Estimates from a network trained on simulations for real and hypothetical materials.

compound	symmetry	functional	hole mass [m_e]
Li15V4Cr2Si6O29	P21	ML-r2SCAN+U	21.4
TiRhF6	P312	ML-r²SCAN	10.2
Fr4HF3	P21212	ML-r2SCAN+rVV10	3.9
RbNiScBr6	P-6	ML-r2SCAN+U+rVV10	4.4
SrMgGe2O6	Fdd2	ML-r²SCAN	6.4
RhPtF5	C2/c	ML-r2SCAN+U	2.60
C8H22I6P2Zn	Cm	ML-r2SCAN+rVV10	3.2
CaScO(AsO4)	P21/c	ML-r²SCAN	3.9
BaSiBO4F	P21/c	ML-r²SCAN	9.3
Cu2Ti4O9F2	Pc	ML-r²SCAN	13.7
Ag2ThTe3	P21/m	ML-r2SCAN+rVV10	0.64
Co2Ti2O7	C2/m	ML-r2SCAN+U	3.7
Ba2SnTe3	C2/c	ML-r2SCAN+rVV10	1.54
Ca2Al2OsO7	P-421m	ML-r²SCAN	4.7
Cd2Sn3O3Se2	Pbam	ML-r²SCAN	0.96
C19H13CoClO5	C2/c	ML-r2SCAN+rVV10	17.1